Estimated by a model fitted to DFT

- Ir(001) on a brookite-type TiO2(001) substrate: surrogate r²SCAN+rVV10 (remark: this method failed a lab check: a work of adhesion's change between two substrates) work of separation 1.4 J/m2
- Ta2GaC(0001)/Ca3SnO(110) interface: surrogate r²SCAN+rVV10 (remark: this method failed a lab check: work of separation) work of separation 1.5 J/m2
- MgO2H2(0001)/WSe2(0001) interface: surrogate r²SCAN+rVV10 work of separation 0.2 J/m2
- Pm-3m TiIr3(110) on Pm-3m LaMg(111): surrogate r²SCAN+rVV10 work of separation 4.1 J/m2
- TiTe2(0001)/SrTiN2(001) interface: surrogate r²SCAN+rVV10 (remark: this method failed a lab check: work of separation) work of separation 0.7 J/m2
- P63/mmc SrCuAs(10-10) on R-3m Ca2PI(10-14): surrogate r²SCAN+rVV10 work of separation 1 J/m2
- Pt3Si(110)/Nb3B2(100) interface: surrogate r²SCAN+rVV10 work of separation 4.4 J/m2
- Nd2O3(01-11)/CaF2(111) interface: surrogate r²SCAN+rVV10 work of separation 1 J/m2
- I4/mmm HfH2(101) on C2/m Hf2Te(100): surrogate r²SCAN+rVV10 work of separation 1.7 J/m2
- P3121 IrGe4(0001) on Im-3m Ta(110): surrogate r²SCAN+rVV10 work of separation 3.9 J/m2
- PdCu3(100)/ZnTe(110) interface: surrogate r²SCAN+rVV10 (remark: this method failed a lab check: work of separation) work of separation 1.4 J/m2
- Au(111)/CaSb2O6(11-20) interface: surrogate r²SCAN+rVV10 (remark: this method failed a lab check: work of separation) work of separation 1.1 J/m2
- Ir(110)/orthorhombic SrZrO3(001) interface: surrogate r²SCAN+rVV10 (remark: this method failed a lab check: work of separation) work of separation 2.1 J/m2
- P-3m1 AgScSe2(0001) on I41/a SrMoO4(112): surrogate r²SCAN+rVV10 work of separation 0.5 J/m2
- HfSi2(021)/Mo(110) interface: surrogate r²SCAN+rVV10 work of separation 4 J/m2
- Cmcm Pd3S(001) on Im-3m Cs(100): surrogate r²SCAN+rVV10 work of separation 1.4 J/m2
- NiF2(100)/PrOI(001) interface: surrogate r²SCAN+rVV10 work of separation 0.2 J/m2
- MgTiO3(01-12)/GdTaO4(001) interface: surrogate r²SCAN+rVV10 work of separation 2.5 J/m2
- MnGa(001)/Th(100) interface: surrogate r²SCAN+rVV10 work of separation 2.9 J/m2
- Sr4P2O(101)/rhombohedral Ga2O3(10-11) interface: surrogate r²SCAN+rVV10 work of separation 1.8 J/m2
- Co2AlSi2(0001)/BaTe(100) interface: surrogate r²SCAN+rVV10 (remark: this method failed a lab check: work of separation) work of separation 0.7 J/m2
- LaInO3(100)/CaCN2(11-20) interface: surrogate r²SCAN+rVV10 work of separation 1.3 J/m2
- MnIr(112)/Sb2S3(101) interface: surrogate r²SCAN+rVV10 (remark: this method failed a lab check: work of separation) work of separation 2.2 J/m2
- Pnma SrNbO3(010) on Pm-3m HoRh(111): surrogate r²SCAN+rVV10 work of separation 2.7 J/m2